Output of a DFT surrogate for materials that may not exist (not first-principles results)

ML-r²SCAN run on Sr2Zn3In3 intermetallic (#12) finished: imaginary dielectric function ε_2 (interband only) at 1 eV = 34.1